Estimated by a model fitted to DFT

surrogate hybrid DFT (HSE06) run on 4H-silicon carbide (No. 186), titanium–titanium complex (TiSi–TiSi) finished: binding energy (positive if they attract) (Ti_Si(-1) + Ti_Si(0) → Ti_Si–Ti_Si(-1)) = 0.28 eV